Surrogate-model predictions (not simulated directly).

- SrHCl (001) (P4/nmm) deposited on LiF (100) (Fm-3m): ML-r²SCAN+rVV10 dipole-induced potential shift at the interface 0.37 eV
- Fm-3m ScSb(100) on P4mm BaTiO3(110): ML-r²SCAN+rVV10 dipole-induced potential shift at the interface 0.66 eV
- Mo3Si (111) (Pm-3n) deposited on Tl2O (0001) (R-3m): ML-r²SCAN+rVV10 dipole-induced potential shift at the interface -0.09 eV
- KLuS2 (10-14) (R-3m) deposited on GaS (0001) (P63/mmc): ML-r²SCAN+rVV10 dipole-induced potential shift at the interface 0.01 eV
- Cu2HgSiS4 (010) (Pmn21) deposited on ScAl3C3 (0001) (P63/mmc): ML-r²SCAN+rVV10 dipole-induced potential shift at the interface 2.40 eV
- CuAlO2 (10-10) (P63/mmc) deposited on TbN (100) (Fm-3m): ML-r²SCAN+rVV10 dipole-induced potential shift at the interface 0.48 eV
- Ca3BiN (100) (Pm-3m) deposited on BaAgP (10-10) (P63/mmc): ML-r²SCAN+rVV10 dipole-induced potential shift at the interface -0.94 eV
- BaTiO3 (100) (P4mm) deposited on MoO3 (100) (Pnma): ML-r²SCAN+rVV10 dipole-induced potential shift at the interface -0.57 eV
- TiSe (10-10) (P63/mmc) deposited on PdSe (110) (P42/mbc): ML-r²SCAN+rVV10 dipole-induced potential shift at the interface -1.42 eV
- YN (100) (Fm-3m) deposited on PbF2 (110) (Fm-3m): ML-r²SCAN+rVV10 dipole-induced potential shift at the interface -0.04 eV
- Hf2N2S (0001) (P-3m1) deposited on SrZrO3 (100) (Pm-3m): ML-r²SCAN+rVV10 dipole-induced potential shift at the interface 1.91 eV
- PrOCl (001) (P4/nmm) deposited on AlInAs2 (112) (P-4m2) [zincblende (110)]: ML-r²SCAN+rVV10 dipole-induced potential shift at the interface -0.04 eV
- Pnna BiNbO4(010) on P-3m1 Nd2O3(0001): ML-r²SCAN+rVV10 dipole-induced potential shift at the interface -0.61 eV
- ZrMo2 (100) (Fd-3m) deposited on Cu3TaS4 (110) (P-43m): ML-r²SCAN+rVV10 dipole-induced potential shift at the interface -0.82 eV
- Sc3InN (110) (Pm-3m) deposited on GaN (110) (F-43m): ML-r²SCAN+rVV10 dipole-induced potential shift at the interface -1.48 eV
- SnTe (111) (Fm-3m) deposited on Bi2Te2Se (0001) (R-3m): ML-r²SCAN+rVV10 dipole-induced potential shift at the interface -0.09 eV